Estimated by a model fitted to DFT

When a film of LaSF (001) [P4/nmm] on BaMg2Sb2 (0001) [P-3m1] is calculated with ML-estimated r2SCAN+rVV10, the ideal work of separation (W_sep) is 0.75 J m-2.
When Pm-3m VTc(100) on P63/mmc Ru(10-11) is calculated with ML-estimated r2SCAN+rVV10, the ideal work of separation (W_sep) is 5.88 J m-2.